Machine-learning estimates for materials that may not exist (not first-principles results)

We ran ML-HSE06 + SOC on the Al$_{0.25}$Ga$_{0.75}$As$_{0.5}$P$_{0.5}$/GaAs$_{1-x}$Sb$_{x}$ (x = 0.4375) interface, coherently strained to (001)-oriented GaAs and found that its estimated band gap E$_{g}$ of the second layer is 0.9 eV.
We ran ML-HSE06 + SOC on the Ge$_{1-x}$Sn$_{x}$ (x = 0.09375)/In$_{x}$Al$_{1-x}$P (x = 0.875) interface, coherently strained to (001)-oriented AlAs and found that its estimated band gap E$_{g}$ of the second layer is 1.7 eV.
We ran ML-HSE06 + SOC on Zn0.1875Mg0.8125Se0.375Te0.625/In0.5625Al0.4375As on GaSb(001) and found that its estimated band gap E$_{g}$ of the second layer is 0.9 eV.
When the In$_{x}$Ga$_{1-x}$As (x = 0.125)/In$_{0.125}$Ga$_{0.875}$P$_{0.8125}$Sb$_{0.1875}$ interface, coherently strained to (001)-oriented GaAs is calculated with ML-HSE06 + SOC, the estimated band gap E$_{g}$ of the second layer is 1.7 eV.
We ran ML-HSE06 + SOC on Al0.5Ga0.5As/In0.3125Ga0.6875Sb on GaSb(110) and found that its estimated band gap E$_{g}$ of the second layer is 0.38 eV.
We ran ML-HSE06 + SOC on the In$_{0.1875}$Al$_{0.0625}$Ga$_{0.75}$As/Al$_{0.125}$Ga$_{0.875}$As$_{0.5625}$Sb$_{0.4375}$ interface, coherently strained to (001)-oriented AlAs$_{0.75}$Sb$_{0.25}$ and found that its estimated band gap E$_{g}$ of the second layer is 1.0 eV.
We ran ML-HSE06 + SOC on the In$_{x}$Ga$_{1-x}$As (x = 0.8125)/In$_{x}$Al$_{1-x}$P (x = 0.9375) interface, coherently strained to (001)-oriented InP and found that its estimated band gap E$_{g}$ of the second layer is 1.5 eV.
When In0.5625Al0.4375As0.9375Sb0.0625/In0.0625Al0.9375As0.5625Sb0.4375 on InP(001) is calculated with ML-HSE06 + SOC, the estimated band gap E$_{g}$ of the second layer is 1.6 eV.
We ran ML-HSE06 + SOC on the GaAs$_{1-x}$Sb$_{x}$ (x = 0.625)/Ge interface, coherently strained to (001)-oriented Si$_{0.75}$Ge$_{0.25}$ and found that its estimated band gap E$_{g}$ of the second layer is 0.59 eV.
When In0.125Al0.875N/In0.125Al0.125Ga0.75N on GaN(0001) is calculated with ML-HSE06 + SOC, the estimated band gap E$_{g}$ of the second layer is 2.9 eV.
We ran ML-HSE06 + SOC on the MgSe/AlSb interface, coherently strained to (001)-oriented GaAs and found that its estimated band gap E$_{g}$ of the second layer is 0.8 eV.
When the InAs/ZnSe interface, coherently strained to (110)-oriented InAs$_{0.3125}$P$_{0.6875}$ is calculated with ML-HSE06 + SOC, the estimated band gap E$_{g}$ of the second layer is 1.5 eV.
We ran ML-HSE06 + SOC on GaSb/Hg0.4375Cd0.4375Mg0.125S0.6875Se0.3125 on InP(001) and found that its estimated band gap E$_{g}$ of the second layer is 1.2 eV.
We ran ML-HSE06 + SOC on Cd0.5Mg0.5S0.9375Se0.0625/InP on GaAs(001) and found that its estimated band gap E$_{g}$ of the second layer is 1.4 eV.
We ran ML-HSE06 + SOC on In0.1875Al0.8125Sb/InSb on CdTe(001) and found that its estimated band gap E$_{g}$ of the second layer is 0.10 eV.
We ran ML-HSE06 + SOC on InAs0.125P0.875/InAs on InAs0.5P0.5(001) and found that its estimated band gap E$_{g}$ of the second layer is 0.33 eV.
We ran ML-HSE06 + SOC on Si0.9375Sn0.0625/Si0.5Ge0.5 on InP(001) and found that its estimated band gap E$_{g}$ of the second layer is 0.44 eV.
We ran ML-HSE06 + SOC on In0.5Ga0.5As0.0625Sb0.9375/In0.4375Al0.5Ga0.0625Sb on AlSb(001) and found that its estimated band gap E$_{g}$ of the second layer is 1.0 eV.
When GaAs0.875Sb0.125/In0.125Ga0.875P on GaAs(001) is calculated with ML-HSE06 + SOC, the estimated band gap E$_{g}$ of the second layer is 1.8 eV.
When the In$_{x}$Ga$_{1-x}$As (x = 0.5)/In$_{x}$Al$_{1-x}$P (x = 0.875) interface, coherently strained to (110)-oriented InP is calculated with ML-HSE06 + SOC, the estimated band gap E$_{g}$ of the second layer is 1.5 eV.
We ran ML-HSE06 + SOC on In0.1875Ga0.8125As0.75P0.25/In0.5Al0.5As0.3125P0.6875 on GaAs(001) and found that its estimated band gap E$_{g}$ of the second layer is 2.0 eV.
We ran ML-HSE06 + SOC on the Zn$_{0.9375}$Cd$_{0.0625}$S$_{0.375}$Se$_{0.625}$/GaAs interface, coherently strained to (110)-oriented Ge and found that its estimated band gap E$_{g}$ of the second layer is 1.3 eV.
We ran ML-HSE06 + SOC on the In$_{x}$Ga$_{1-x}$Sb (x = 0.4375)/Hg$_{x}$Cd$_{1-x}$Se (x = 0.5) interface, coherently strained to (001)-oriented GaSb and found that its estimated band gap E$_{g}$ of the second layer is 0.50 eV.
When Al0.0625Ga0.9375As0.375P0.625/Al0.3125Ga0.6875As0.625P0.375 on Al0.625Ga0.375P(001) is calculated with ML-HSE06 + SOC, the estimated band gap E$_{g}$ of the second layer is 1.8 eV.